Neural-network predictions for real and hypothetical materials.

[ML-DFT (r2SCAN)] zinc aluminate (space group P2₁2₁2): electronic permittivity = 3.28
[ML-r2SCAN and r2SCAN+rVV10] C₄H₆FN₃Cd (space group I-42d): electronic permittivity = 2.68